Calculated results with some random noise added

{"formula": "wurtzite AlN", "sg": "P63mc", "case": "Be-on-Al substitution directly beside Si substituting for Al", "xc": "approximate HSE06", "binding energy associated with Be_Al(0) + Si_Al(+1) → Be_Al–Si_Al(+1) [eV]": 0.07}
{"formula": "zinc-blende SiGe", "sg": "F-43m", "case": "As on Si's site next to interstitial F, an ordered alloy", "xc": "approximate HSE06", "remark": "As_Si–F_i(+2) can rearrange into a lower defect; F_i(+1) can rearrange into a lower defect; F_i can rearrange into a lower defect", "binding energy when E_F lies at the valence band's top [eV]": -0.15}
{"formula": "HfO2", "sg": "Pca21", "case": "empty O lattice site in the first coordination shell of Sc at a site normally held by Hf", "xc": "approximate HSE06", "fixed-charge binding energy (q = +2) [eV]": 1.27}
{"formula": "zinc-blende GaAs", "case": "first-neighbour pair formed by a single Ga vacancy and Se on the As sublattice", "xc": "approximate HSE06", "remark": "v_Ga can rearrange into a lower defect", "binding energy (positive if they attract) (between neutral defects) [eV]": 1.94}
{"formula": "diamond", "case": "P on C's site next to S on C's site", "xc": "approximate HSE06", "binding energy for all-neutral constituents [eV]": 0.53}
{"formula": "wurtzite GaN", "case": "Be on Ga's site next to In on Ga's site", "xc": "approximate HSE06", "binding energy for Be_Ga(-1) + In_Ga(0) → Be_Ga–In_Ga(-1) [eV]": 0.3}
{"formula": "Hf0.5Zr0.5O2 in hafnia's polar orthorhombic form, with Hf and Zr in alternate (001) planes", "case": "Al_Hf-Al_Hf complex", "xc": "approximate HSE06", "remark": "the host may rearrange around Al_Hf–Al_Hf(0)", "binding energy, neutral complex from neutral partners [eV]": 1.1}
{"formula": "orthorhombic Si2N2O", "case": "first-neighbour pair formed by Al occupying one Si site and the P-on-Si substitution", "xc": "approximate HSE06", "pair binding energy at total charge -2 [eV]": -0.48}
{"formula": "α-quartz SiO2", "case": "sodium atom at an interstitial site beside germanium on the silicon site", "xc": "approximate HSE06", "binding energy (positive if they attract) (Ge_Si(0) + Na_i(+1) → Ge_Si–Na_i(+1)) [eV]": -0.24}
{"formula": "monoclinic ZrO2", "case": "complex of substitutional F on the O sublattice and a F_i interstitial", "xc": "approximate HSE06", "remark": "F_O–F_i can rearrange into a lower defect; the host may rearrange around F_i(0); F_i can rearrange into a lower defect", "binding energy (positive if they attract) (between neutral defects) [eV]": 4.36}
{"formula": "β-Ga2O3", "case": "first-neighbour pair formed by the Ga interstitial and one Mg atom in place of a host Ga atom", "xc": "approximate HSE06", "binding energy (positive if they attract) (Mg_Ga(-1) + Ga_i(+1) → Mg_Ga–Ga_i(0)) [eV]": 0.42}
{"formula": "germanium", "case": "nearest-neighbor pair of a Li_i interstitial and a V_Ge vacancy", "xc": "approximate HSE06", "remark": "the atom fills the vacancy", "binding energy of the pair in charge state -3 [eV]": 1}
{"formula": "hexagonal La2O3", "sg": "P-3m1", "case": "N_O-H_i pair", "xc": "approximate HSE06", "remark": "the host may rearrange around N_O–H_i(+6); N_O–H_i(+6) may not be converged; the host may rearrange around N_O(+5); N_O(+5) may not be converged", "charge-conserving binding energy for N_O(+5) + H_i(+1) → N_O–H_i(+6) [eV]": -0.63}
{"formula": "2H-WS2", "case": "nearest-neighbour pair of substitutional C on the S site and O on the S sublattice", "xc": "approximate HSE06", "pair binding energy (C_S(-2) + O_S(0) → C_S–O_S(-2)) [eV]": 0.41}
{"formula": "4H-SiC", "case": "complex of an Al_Si substitution and a B_Si substitution", "xc": "approximate HSE06", "binding energy (positive if they attract) (between neutral defects) [eV]": 0.37}
{"formula": "α-Al2O3", "case": "nearest-neighbour configuration of a single H interstitial and a single O interstitial", "xc": "approximate HSE06", "remark": "the host may rearrange around H_i–O_i(+3); the host may rearrange around O_i(+2)", "binding energy of the +3 complex [eV]": -0.22}